Q: What does ML-r²SCAN+rVV10 with HSE06 band edges give for a cubic ZnS (110)/cubic InP (111)B heterostructure?
A: The band offset VBM(film) − VBM(substrate) is -0.9 eV.

Q: What does ML-r²SCAN+rVV10 give for triclinic C16H19NO2S in P-1?
A: The shear modulus is 5 GPa.

Q: What does ML-DFT (r2SCAN) give for orthorhombic Ac3AlSe6 in Cmc21?
A: The electronic contribution to the dielectric constant from r2SCAN is 5.7.

Q: What does ML-DFT (r2SCAN) give for the ZrO2/Bi3Ca interface (remark: a learned potential made the glass)?
A: The unrelaxed W_sep is 1.5 J/m2.

Task: estimate the ML-RPBE result for the (112) surface of TbCu2Ge2 in I4/mmm.
Answer: DFT-RPBE adsorption energy E_ads of N 0.4 eV

Q: What does ML-DFT (r2SCAN) give for monoclinic Ba2GaO3 in C2/m?
A: The incompressibility is 72 GPa.

Task: estimate the ML-r²SCAN+rVV10 result for Os (0001) on a Pt2Si (101) (ThH2 structure) substrate (remark: this method failed a lab check).
Answer: work of separation 3.5 J/m2

Task: estimate the ML-HSE06 + spin-orbit coupling result for InAs/Ga0.5625In0.4375Sb, pseudomorphic on InAs(001) (remark: this method failed a lab check).
Answer: band offset CBM(second layer) − CBM(first layer) 0.8 eV